Machine-learning estimates, not calculations

## TbHg(110) [Pm-3m]/MoO3(100) [Pnma] interface
ML-estimated r²SCAN+rVV10 results
remark: this method failed a lab check: work of separation
work of separation: 3.2 J/m²

## Ni3Si(100) [Pm-3m]/Sr3SiO(010) [Pnma] interface
ML-estimated r²SCAN+rVV10 results
remark: this method failed a lab check: work of separation
work of separation: 1.6 J/m²

## CoB(110) [Pnma]/Sr2Nb5O9(001) [P4/mmm] interface
ML-estimated r²SCAN+rVV10 results
work of separation: 2 J/m²

## LaNi2(100) [Fd-3m]/Ru2Si(010) [Pnma] interface
ML-estimated r²SCAN+rVV10 results
work of separation: 3.6 J/m²

## PtSe2(0001) [P-3m1]/LiTl(111) [Pm-3m] interface
ML-estimated r²SCAN+rVV10 results
work of separation: 1 J/m²

## GeTe(100) [Fm-3m]/LaP(100) [Fm-3m] interface
ML-estimated r²SCAN+rVV10 results
work of separation: 1.3 J/m²

## GeS(001) [Pnma]/RbTbSe2(0001) [R-3m] interface
ML-estimated r²SCAN+rVV10 results
work of separation: 0.3 J/m²

## La(0001) [P63/mmc]/VNi3(101) [I4/mmm] interface
ML-estimated r²SCAN+rVV10 results
work of separation: 3.8 J/m²

## BaMoO3(100) [Pm-3m]/PdCoO2(01-15) [R-3m] interface
ML-estimated r²SCAN+rVV10 results
work of separation: 2 J/m²

## PdTe(0001) [P63/mmc]/NaBr(100) [Fm-3m] interface
ML-estimated r²SCAN+rVV10 results
remark: this method failed a lab check: work of separation
work of separation: 0.3 J/m²

## P63/mmc Al5C3N(0001) on Fm-3m K2PtCl6(111)
ML-estimated r²SCAN+rVV10 results
work of separation: 0.6 J/m²

## Pm-3m K3AuO(110) on P42/nmc ZrO2(001)
ML-estimated r²SCAN+rVV10 results
work of separation: 0.5 J/m²

## ZnGa2O4(100) [Fd-3m]/AuBr(001) [P42/ncm] interface
ML-estimated r²SCAN+rVV10 results
work of separation: 0.4 J/m²

## P63/mmc Pm(0001) on I4/m Ti5Te4(110)
ML-estimated r²SCAN+rVV10 results
work of separation: 1.7 J/m²

## V3B4(001) [Immm]/Ag2BaS2(10-11) [P-3m1] interface
ML-estimated r²SCAN+rVV10 results
remark: this method failed a lab check: work of separation
work of separation: 1.6 J/m²

## N-terminated antiperovskite-type Ti3AlN(001) covered by Y(0001)
ML-estimated r²SCAN+rVV10 results
remark: this method has passed no lab check, and failed one on pairs that react
work of separation: 2.5 J/m²